We used a machine-learned model to estimate what the named method would give for every value below; these are not calculations or measurements. Some random noise has been added.

Modelling one vanadium atom in an interstitial position at the Si(110) face beneath a layer of Ru (remark: an idealized interface) with estimated r2SCAN, one finds that the interfacial segregation energy is -2.0 eV.
For the Mo interstitial located at the SiGe(001)/Er boundary (remark: an idealized interface), the estimated r2SCAN energy of segregation (dopant at the optimal interface site minus dopant in the semiconductor) is about -1.77 eV.
We consider substitutional Be on the Si site placed at the Re-on-Si(001) interface (remark: an idealized interface), for which the estimated r2SCAN segregation energy (energy change on moving the dopant from inside the semiconductor to its most stable interface site) is about -1.9 eV.
When the Zn_i defect at an interface site in the Y3Si5 (AlB2 type with ordered vacancies)/Ge(001) stack (remark: an idealized interface) is treated with estimated r2SCAN, the segregation energy is -2.66 eV.
For an interstitial Pd atom at an interface site in the GdSi/SiGe(110) stack (remark: an idealized interface), we find the estimated r2SCAN dopant segregation energy (best interface site relative to the semiconductor interior, negative if the interface is preferred) to be -3.47 eV.
In the case of Be on the Si sublattice at the Pt3Si/SiGe(110) interface (remark: an idealized interface), the bulk-to-interface transfer energy (dopant energy at the best interface site minus that in the semiconductor) from estimated r2SCAN is -0.7 eV.
The segregation energy (final minus initial energy as the dopant leaves the semiconductor interior for the best interface site) for an interstitial Li atom at the junction of Pb (fcc) and Si(001) (remark: an idealized interface), according to estimated r2SCAN, is -0.8 eV.
We report the estimated r2SCAN bulk-to-interface segregation energy for an extra Pd atom between lattice sites at the interface that Si(110) forms with Cd (hcp) (remark: an idealized interface) as -1.2 eV.
Evaluating the minimum segregation energy (interface minus semiconductor interior, at the most favourable site) for the TaRu/Si(111) interface with an interstitial N atom (remark: an idealized interface) with estimated r2SCAN gives about -1.3 eV.
Modelling a substitutional C atom at the interface between amorphous Ga2O3 and Ge(001) (remark: an idealized interface; a learned potential made the glass) with estimated r2SCAN, one finds that the segregation energy (energy change on moving the dopant from inside the semiconductor to its most stable interface site) is -1.0 eV.
The table lists the estimated r2SCAN segregation energy (energy change on moving the dopant from inside the semiconductor to its most stable interface site) for an extra Ta atom between lattice sites at the buried interface of LaIr5 (relaxed from COD 1523280)-covered Si(111) (remark: an idealized interface) as -2.36 eV.
Density functional theory with estimated r2SCAN puts the best-site segregation energy for CoSi on Ge(001) with substitutional Mg at the interface (remark: an idealized interface) at about -2.0 eV.
If estimated r2SCAN is used for the vanadium interstitial at an interface site in the V3Si/Si(110) stack (remark: an idealized interface), the resulting bulk-to-interface segregation energy is -2.1 eV.
Next is the Sn-on-Si substitution at the Si(001) face beneath a layer of amorphous Y2O3 (remark: an idealized interface; a learned potential made the glass), where estimated r2SCAN puts the minimum segregation energy (interface minus semiconductor interior, at the most favourable site) at -0.29 eV.
In the case of In substituting for Ge at the junction of amorphous TiO2 and Ge(001) (remark: an idealized interface; a learned potential made the glass), the dopant segregation energy from estimated r2SCAN is -0.76 eV.
